Estimates, from a fitted model

Columns: ML-estimated linear thermal expansion coefficient [10⁻⁶/K]; ML-estimated formation enthalpy [eV/atom]; ML-estimated θ_D [K]; ML-estimated shear modulus G [GPa]; ML-estimated total thermal conductivity [W/(m K)]
KGaSi2O6 is 10, -2.84, 533, 48.0, 3.8
BaO2H14N2 is 25, -0.59, 318, 10.7, 1.6
Ni0.39Cd0.61O is 13, -1.28, 367, 54, 5.4
Nb4.6Ru0.4O6 is 7.1, -2.37, 505, 101, 3.5
V9Ru is 9, -0.14, 435, 66, 26
Si3As2S11 is 17, -0.51, 229, 9.8, 2.8
La2SeO6 is 10, -2.68, 373, 45.4, 3.2